These calculated values have been blurred a little, so none is exact

{"compound": "monoclinic HfO2", "system": "first-neighbour pair formed by substitutional W on the Hf site and one H atom in an interstitial position", "method": "approximate HSE06", "+3/+2 level relative to the VBM [eV]": 2.23}
{"compound": "SiC", "space_group": "F-43m", "system": "Al_Si–V_Si complex carrying total charge -1, 3C", "method": "approximate r2SCAN", "remark": "The program warned of excitonic_instability at the lowest form or on the highest hop, so an electronic state may not be the lowest; At the highest saddle the closed shell isn't the lowest electronic state; If the spin changes on the way, to 2 unpaired electrons, the barrier in r2SCAN could be as low as 4.79 eV; If the spin changes on the way, to 2 unpaired electrons, the barrier in HSE06 could be as low as 5.42 eV", "hopping barrier for long-range diffusion (in all three dimensions) [eV]": 4.96}
{"compound": "diamond cubic Si", "space_group": "Fd-3m", "system": "Au on Si's site next to Ge on Si's site", "method": "approximate HSE06", "remark": "at or just beyond a band edge in HSE06", "ε(+2/+1) − E_V [eV]": 0.26}
{"compound": "α-Al2O3", "system": "F substituting for O next to a La atom occupying an Al site", "method": "approximate HSE06", "+1/-1 thermodynamic level (from VBM) [eV]": 7.21}
{"compound": "wurtzite GaN", "system": "lithium interstitial beside carbon in place of one nitrogen atom", "method": "approximate HSE06", "transition level above valence band (+1/0) [eV]": 0.43}
{"compound": "monoclinic ZrO2", "system": "Ga on Zr's site next to Ga on Zr's site", "method": "approximate HSE06", "binding energy (positive if they attract) (between neutral defects) [eV]": 1.58}
{"compound": "Ga2O3", "space_group": "C2/m", "system": "interstitial zinc diffusion, β-phase, charge +2", "method": "approximate r2SCAN", "migration barrier (along [0 1 0]) [eV]": 0.74}
{"compound": "quartz-type GeO2", "system": "V_Ge vacancy paired with a H_i interstitial", "method": "approximate HSE06", "remark": "v_Ge–H_i(+1) can rearrange into a lower defect; v_Ge–H_i can rearrange into a lower defect", "+1/0 thermodynamic level (from VBM) [eV]": 2.54}
{"compound": "wurtzite AlN", "space_group": "P63mc", "system": "missing aluminum atom beside a Mg_Al substitution", "method": "approximate HSE06", "remark": "Mg_Al–v_Al can rearrange into a lower defect; v_Al can rearrange into a lower defect", "binding energy (positive if they attract) (Mg_Al(-1) + v_Al(+1) → Mg_Al–v_Al(0)) [eV]": 0.21}